crystal, space group, method, θ_Debye [K]
BaSiAs2S6, P21/c, ML-DFT (r2SCAN), 213
V6Co5Ga, Cmmm, ML-DFT (r2SCAN), 489
Ca2MnLuO5, Pnma, ML-r2SCAN+U, 461
hexagonal Ca6Si2Ge, "P-62m, hexagonal", ML-DFT (r2SCAN), 370